Estimates for ideal, clean interfaces

crystal; theory; work of separation per unit area [J/m2]
hexagonal Ti₂AlC(0001)/tetragonal WSi₂(110); estimated r2SCAN+rVV10; 5
trigonal MgAl₂C₂(0001)/hexagonal YSF(0001); estimated r2SCAN+rVV10; 0.9